Estimated by a model fitted to DFT

Task: estimate the ML-estimated r2SCAN+rVV10 result for Tl(0001) deposited on rutile-structured MgF2(100) (remark: this method failed a lab check: a work of adhesion's change between two substrates).
Answer: work of separation 0.29 J/m²

Task: estimate the ML-estimated r2SCAN+rVV10 result for a Nb4N5(001) [I4/m]/Sc3InN(100) [Pm-3m] junction.
Answer: work of separation 3.52 J/m²

Q: What does ML-estimated r2SCAN+rVV10 give for P63/mmc K3As(10-10) on Pmc21 ScAlN2(100) [wurtzite (11-20)]?
A: The work of separation is 0.78 J/m².

Task: estimate the ML-estimated r2SCAN+rVV10 result for a LaN(100) [Fm-3m]/Ba3TiS5(001) [I4/mcm] junction.
Answer: work of separation 0.54 J/m²

Task: estimate the ML-estimated r2SCAN+rVV10 result for a NbRu(111) [P4/mmm]/SrNb4O6(001) [P4/mmm] junction.
Answer: work of separation 2.55 J/m²

Q: What does ML-estimated r2SCAN+rVV10 give for Pt(001) on ZnTiO3(10−14) (ilmenite structure) (remark: this method failed a lab check: a work of adhesion's change between two substrates)?
A: The work of separation is 1.3 J/m².

Task: estimate the ML-estimated r2SCAN+rVV10 result for a Ta2Se3(10-1) [P21/m]/AlF3(01-12) [R-3c] junction (remark: this method failed a lab check: work of separation).
Answer: work of separation 0.27 J/m²

Q: What does ML-estimated r2SCAN+rVV10 give for an IrGe(011) [Pnma]/NaCl(100) [Fm-3m] junction (remark: this method failed a lab check: work of separation)?
A: The work of separation is 0.38 J/m².

Q: What does ML-estimated r2SCAN+rVV10 give for a Ti5Si3(10-10) [P63/mcm]/FeSn(10-10) [P6/mmm] junction?
A: The work of separation is 2.92 J/m².

Q: What does ML-estimated r2SCAN+rVV10 give for Cu3Au(111) deposited on scheelite-structured CaWO4(001) (remark: this method failed a lab check: a work of adhesion's change between two substrates)?
A: The work of separation is 0.46 J/m².

Q: What does ML-estimated r2SCAN+rVV10 give for P63/mmc Hf(10-10) on Cmcm YSi(111)?
A: The work of separation is 2.77 J/m².

Q: What does ML-estimated r2SCAN+rVV10 give for Pm-3m VIr3(100) on P63/mmc V2AlC(0001)?
A: The work of separation is 6.34 J/m².

Q: What does ML-estimated r2SCAN+rVV10 give for Ce(001) on C-ended Ti3AlC(001) (antiperovskite structure) (remark: this method has passed no lab check, and failed one on pairs that react)?
A: The work of separation is 2.52 J/m².

Task: estimate the ML-estimated r2SCAN+rVV10 result for a Ta(111) [Im-3m]/GaTe(20-1) [C2/m] junction (remark: this method failed a lab check: work of separation).
Answer: work of separation 1.73 J/m²

Task: estimate the ML-estimated r2SCAN+rVV10 result for a PtSb(10-11) [P63/mmc]/BaMoO3(100) [Pm-3m] junction.
Answer: work of separation 1.42 J/m²

Task: estimate the ML-estimated r2SCAN+rVV10 result for a Cu(100) [Fm-3m]/Ba4As2O(001) [I4/mmm] junction (remark: this method failed a lab check: work of separation).
Answer: work of separation 1.17 J/m²